| Formula | Method | Remark | Electron barrier [eV] |
|---|---|---|---|
| NiMnSb(110)/TiO2(110) [P42/mnm] | ML-r2SCAN+rVV10 with HSE06 band edges | this method failed a lab check | 0.49 |
| Ti5Si3(10-10)/ZnPtF6(12-32), lattice match 2 | ML-r2SCAN+rVV10 with HSE06 band edges | this method failed a lab check | 0.99 |
| Ag(100)/OsP2(010), lattice match 2 | ML-r2SCAN+rVV10 with HSE06 band edges | this method failed a lab check | 0.21 |
| TiSi(110)/ZnSiN2(100) | ML-r2SCAN+rVV10 with HSE06 band edges | this method failed a lab check | 2.33 |
| PtSn2(111)/cubic ZnS(100) | ML-r2SCAN+rVV10 with HSE06 band edges | this method failed a lab check | 1.76 |
| TiSi2(021) [Cmcm]/Ag2BaSnS4(010) | ML-r2SCAN+rVV10 with HSE06 band edges | this method failed a lab check | 0.89 |
| Fd-3m LaRu2(100) on Fm-3m BaSe(100) | ML-r2SCAN+rVV10 with HSE06 band edges | this method failed a lab check | 0.40 |
| LaRu2(111)/La3TaO7(100) | ML-r2SCAN+rVV10 with HSE06 band edges | this method failed a lab check | 0.91 |
| Pt(100)/KI(100) | ML-r2SCAN+rVV10 with HSE06 band edges | this method failed a lab check | 1.89 |
| Cu(111)/SnSe2(0001) | ML-r2SCAN+rVV10 with HSE06 band edges | this method failed a lab check | 0.15 |
| LiZn(100)/WS2(0001) | ML-r2SCAN+rVV10 with HSE06 band edges | this method failed a lab check | 0.40 |
| Ir(111)/InGaSb2(001) [zincblende (100)] | ML-r2SCAN+rVV10 with HSE06 band edges | this method failed a lab check | 0.06 |
| Pmmn TaNi3(001) on P63/mmc LaSeF(10-10) | ML-r2SCAN+rVV10 with HSE06 band edges | this method failed a lab check | 0.69 |
| P6/mmm SrPd5(10-10) on P42/mnm SnO2(100) | ML-r2SCAN+rVV10 with HSE06 band edges | this method failed a lab check | -0.35 |
| PtSn(10-10)/SrAl4O7(100) | ML-r2SCAN+rVV10 with HSE06 band edges | this method failed a lab check | 2.13 |
| Ag(111)/PrAlO3(0001) | ML-r2SCAN+rVV10 with HSE06 band edges | this method failed a lab check; 4f levels left out | 1.43 |
| V3Ge(110)/NdAlO3(10-11) | ML-r2SCAN+rVV10 with HSE06 band edges | this method failed a lab check; 4f levels left out | 1.40 |
| Ti(10-11)/Ba3As14(001) | ML-r2SCAN+rVV10 with HSE06 band edges | this method failed a lab check | 0.83 |
| ScPd3(111)/SrTe(100) | ML-r2SCAN+rVV10 with HSE06 band edges | this method failed a lab check | 0.61 |
| Y5Si3(0001)/Ta2O5(100) | ML-r2SCAN+rVV10 with HSE06 band edges | this method failed a lab check | 0.36 |
| Ag(100)/ZnSe(110) | ML-r2SCAN+rVV10 with HSE06 band edges | this method failed a lab check | 0.96 |
| tetragonal YSi2(101)/GeAsSe(001) | ML-r2SCAN+rVV10 with HSE06 band edges | this method failed a lab check | 0.86 |
| CrO2(110)/cubic ZnS(110) | ML-r2SCAN+rVV10 with HSE06 band edges | this method failed a lab check | 2.76 |
| P42/mnm IrO2(110) on R-3m Bi2Te2Se(0001), fit 2 | ML-r2SCAN+rVV10 with HSE06 band edges | this method failed a lab check | -0.32 |